Cd3MoN4 (Pmn2_1), nitrogen monovacancy by ML-r2SCAN with HSE06 band edges (remark: further charges may be stable) -> (0/1-) thermodynamic transition level above the valence band edge 2.06 eV
Hg2P2O7·2H2O (P-1), mercury-site silver by ML-DFT-HSE06 (remark: further charges may be stable) -> (0/1-) thermodynamic transition level above the valence band edge 1.45 eV
CaAlTaO5 (C2/c), Ti on Ta's site by ML-DFT-HSE06 (remark: further charges may be stable) -> (0/1-) thermodynamic transition level above the valence band edge 1.09 eV
Ba2CaBi2 (Cmc21), C on Bi's site by ML-DFT-HSE06 (remark: further charges may be stable) -> (0/1-) thermodynamic transition level above the valence band edge 0.82 eV
BaAl4S7 (Pmn21), Cs on Ba's site by ML-r2SCAN with HSE06 band edges (remark: further charges may be stable) -> (0/1-) thermodynamic transition level above the valence band edge 0.96 eV
Ge(SO3)2 (P2_1/c), germanium-site aluminum by ML-r2SCAN with HSE06 band edges (remark: further charges may be stable) -> (0/1-) thermodynamic transition level above the valence band edge 2.13 eV
Ca4Al2Si2O11 (C2), aluminum-site titanium by ML-DD-RSH-CAM (remark: further charges may be stable) -> (0/1-) thermodynamic transition level above the valence band edge 6.69 eV
niobium trisulfide (P-1), sulfur-site arsenic by ML-r2SCAN+rVV10 with HSE06 band edges (remark: further charges may be stable) -> (0/1-) thermodynamic transition level above the valence band edge 0.92 eV